Machine-learning estimates for possibly hypothetical materials

Ta2Nb2InSe4S4 [Cm]
functional: ML-HSE06
predicted E$_{gap}$: 0.00 eV

crystalline Ba$_{3}$NbN$_{4}$ gate on amorphous zirconia
functional: ML-r2SCAN
remark: a learned potential made the glass
work of separation W$_{sep}$ without relaxation: 2.72 J m-2